ML-r2SCAN meta-GGA gives Mg5Ti16As6P3N6 in Cmmm a highest plasma frequency ω_p in any direction of 2.59 eV.
ML-r2SCAN meta-GGA gives Ba8RhTiAu2 in P2/m a highest plasma frequency ω_p in any direction of 1.64 eV.
ML-r2SCAN meta-GGA predicts that Ba2Pd2Bi in Fdd2 has a highest plasma frequency ω_p in any direction of 1.63 eV.
ML-r²SCAN+rVV10 gives LaRa₂Se₃ in P3̄m1 a highest plasma frequency ω_p in any direction of 2.92 eV.
ML-r2SCAN meta-GGA gives Zr2F in P-3m1 a highest plasma frequency ω_p in any direction of 4.65 eV.
ML-r2SCAN meta-GGA predicts that Ti3Au4La in P4/mmm has a highest plasma frequency ω_p in any direction of 4.06 eV.
ML-r2SCAN meta-GGA predicts that KNi5Pt2 in P42/mcm has a highest plasma frequency ω_p in any direction of 4.58 eV.
ML-r2SCAN meta-GGA predicts that ZrTi₆Sn₆ in P6/mmm has a highest plasma frequency ω_p in any direction of 2.92 eV.
ML-r2SCAN meta-GGA predicts that Ga₂NiPo₄ in Imma has a highest plasma frequency ω_p in any direction of 1.77 eV.
ML-r2SCAN meta-GGA predicts that K3Pd6Ge4P2 in Immm has a highest plasma frequency ω_p in any direction of 3.91 eV.
ML-r2SCAN meta-GGA predicts that Sc₃IrPd₂ in Cmmm has a highest plasma frequency ω_p in any direction of 5.64 eV.
ML-r2SCAN meta-GGA predicts that PtNi₄Au₅ in P4/mmm has a highest plasma frequency ω_p in any direction of 5.16 eV.